Approximate values: calculated results with some random noise added.

[approximate HSE06] The energy of segregation to the interface from within In0.5Ga0.5As for carbon substituted for arsenic or phosphorus at the interface between In0.5Ga0.5As and the InP(001) substrate (1.43×10¹⁴ per cm²) is about 0.08 eV.
Based on approximate HSE06, the E_seg (from bulk Si) for Br (interstitial) at the boundary between the Si0.5Ge0.5 layer and the underlying Si(111) (1.95×10¹⁴ per cm²) (remark: another sort of site lies lower; the alloy is an ordered stand-in) is estimated at -0.31 eV.
Within approximate r2SCAN, the E_seg (from bulk Si) for Al in place of Si at the interface of GaP on Si(001) (1.69×10¹⁴ per cm²) comes to about -1.1 eV.
Question: For Cl (interstitial) at the boundary between the Si0.75Ge0.25 layer and the underlying Si(110) (1.19×10¹⁴ per cm²) (remark: the alloy is an ordered stand-in), what is the E_seg (from bulk Si) in approximate HSE06? Answer: -0.12 eV.
What does approximate r2SCAN give for the energy of segregation to the interface from within Si0.5Ge0.5 of Be in place of Ge or Si at the interface of Si0.5Ge0.5 on Si(110) (0.6×10¹⁴ per cm²) (remark: the alloy is an ordered stand-in)? 0.0 eV.
Question: For the InAs/GaSb(001) heterojunction with an interfacial P_Sb defect (0.66×10¹⁴ per cm²), what is the energy of segregation to the interface from within GaSb in approximate r2SCAN? Answer: about -0.12 eV.
Checked the approximate r2SCAN E_seg (from bulk Ge) for F_i at the Ge/Si(111) heterointerface (1.95×10¹⁴ per cm²) (remark: another sort of site lies lower) and got 0.0 eV.
According to approximate HSE06, the E_seg (from bulk Si) for Si0.5Ge0.5 on (111) Si with Zn substitution for either Ge or Si at the interface (1.95×10¹⁴ per cm²) (remark: the alloy is an ordered stand-in) equals about -0.55 eV.
What does approximate HSE06 give for the energy of segregation to the interface from within In0.5Ga0.5As of the hydrogen interstitial at the interface between In0.5Al0.5As and the In0.5Ga0.5As(001) substrate (1.44×10¹⁴ per cm²)? about 0.0 eV.
Evaluating the E_seg (from bulk Si) for Mg in place of Ge or Si at the interface of Si0.75Ge0.25 on Si(110) (1.19×10¹⁴ per cm²) (remark: another sort of site lies lower; the alloy is an ordered stand-in) with approximate r2SCAN gives -0.13 eV.
For Ge replacing Al, Ga or In at the interface of In0.5Al0.5As grown on (001) In0.5Ga0.5As (0.72×10¹⁴ per cm²), the approximate r2SCAN energy of segregation to the interface from within In0.5Ga0.5As is 0.04 eV.
The entry for beryllium substituted for gallium or indium at the interface between In0.5Ga0.5As and the InP(001) substrate (1.43×10¹⁴ per cm²) records the approximate HSE06 energy of segregation to the interface from within InP as about -0.42 eV.
With approximate r2SCAN, the energy of segregation to the interface from within Al0.25Ga0.75As for B in place of Al or Ga at the interface of Al0.25Ga0.75As on GaAs(001) (0.78×10¹⁴ per cm²) is about -0.1 eV.
[approximate r2SCAN] The energy of segregation to the interface from within Al0.25Ga0.75As for manganese substituted for aluminum or gallium at the interface between Al0.25Ga0.75As and the GaAs(001) substrate (1.56×10¹⁴ per cm²) is about 0.02 eV.
If approximate r2SCAN is used for Si0.75Ge0.25 on (001) Si with Bi substitution for either Ge or Si at the interface (1.69×10¹⁴ per cm²) (remark: the alloy is an ordered stand-in), the resulting E_seg (from bulk Si) is about -0.04 eV.
Approximate HSE06 predicts the E_seg (from bulk Ge) for Si0.5Ge0.5 on Ge(001) with a substitutional In impurity (Ge or Si site) at the interface (1.55×10¹⁴ per cm²) (remark: the alloy is an ordered stand-in) to be about 0.08 eV.
